Estimates, from a fitted model

# ML-estimated volume per atom V₀ [Å³]; ML-estimated highest phonon frequency [cm^-1]
As2BO12P3 | 12.65 1300
CaSiP2O8 | 11.07 1300
Mg3Li14S3N2O16 | 10.09 1200
ZnErSm6PO10 | 15.40 630
H3C3N2Cl3 | 14.57 3200
SnLiYb (space group P-6m2, hexagonal) | 24.1 300
MnH9Br3N2O2 | 12.48 2900
Sr2As3HO9 | 13.80 1400
Sm0.97Nd0.03N | 16.08 390
Te5H6SeN2O | 18.06 2100
Sc2DySi2 | 20.7 350
PdCr | 14.20 220
I7OTa3 | 30.8 470
LiGe4Ir (space group I4/mcm) | 16.28 330
HfAu | 19.07 150
Sn3Zr | 23.1 180